Surrogate-model predictions

Crystal & Space group & Case & Theory & Result \\
\hline
ferroelectric orthorhombic HfO₂ & - & complex of beryllium at an interstitial site and vanadium at an interstitial site & ML-HSE & binding energy (positive if they attract) (Be_i(+2) + vanadium_i(0) → Be_i–vanadium_i(+2)) 0.3 eV \\
α-Al2O3 & R-3c & Be_Al-Na_Al complex & ML-estimated HSE06 & charge-conserving binding energy for Be_Al(-1) + Na_Al(-2) → Be_Al–Na_Al(-3) -0.78 eV \\
wurtzite ZnO & - & interstitial Fe and the Br-on-O substitution on neighbouring sites & surrogate HSE06 & defect-pair binding energy for Br_O(+1) + Fe_i(+2) → Br_O–Fe_i(+3) -1.06 eV \\
h-BN & P63/mmc & Y substituting for B beside Mn in place of one B atom & ML-predicted HSE06 & binding energy (attraction positive) for Mn_B(+1) + Y_B(0) → Mn_B–Y_B(+1) 0.9 eV \\
beta-Ga2O3 & C2/m & complex of B in place of one Ga atom and Mg at a Ga site & ML-estimated HSE06 & binding energy with the Fermi level at the conduction band's bottom 0.16 eV \\